Estimates, from a fitted model

Columns: ML-estimated refractive index; ML-estimated average volume per atom [Å³]; ML-estimated total thermal conductivity [W/(m K)]
calcium technetium rhodium oxide (CaTc3Rh2O10) is 3.25 10.92 5.6
Ba3Rh2(OH)12 is 1.81 10.34 1.33
SrC8O6I4 is 1.78 23.1 2.22
Co2SO5 is 1.75 11.77 3.06
Cs2NaTa2PO9 is 1.86 15.53 1.06
Ag2Cr2O6S is 2.22 12.11 1.54
Cu5GeCl6O4 is 2.03 17.92 2.00
sodium erbium lead fluoride (NaErPb3F10) is 1.69 15.19 0.77
CaSn(BiO3)2 is 2.29 14.46 1.73
Al3C2I17 is 2.16 42.1 0.81
K2Al2Cr10CdS20 is 2.89 19.04 2.33
K2MgH8Se2O12 is 1.51 11.75 1.18
Ca0.83Fe0.015Cd0.84Mn0.2Mg0.115C2O6 is 1.72 11.40 3.32
sodium magnesium chromium oxide (Na2Mg2Cr3O12) is 1.90 13.08 3.06
Rb2EuWPO8 is 1.74 16.49 2.19
barium cobalt bromide (Ba2CoBr6) is 1.90 30.6 0.77
Y2CuGe4O12 is 1.79 13.22 3.78
lithium titanium bismuth oxide (LiTi2BiO6) is 2.37 11.69 1.75
P213 Cs2Zn2(CrO4)3 is 1.86 17.41 1.52
Tl6Ge2Se7 is 3.13 28.9 0.311
F6PdSn is 1.54 14.13 3.35
P-1 Sr2CuP2(H2O5)2 is 1.65 10.89 2.01
Li3Gd5CuW6O28 is 2.10 12.20 2.42
K2TiTeO6 is 2.08 12.51 5.00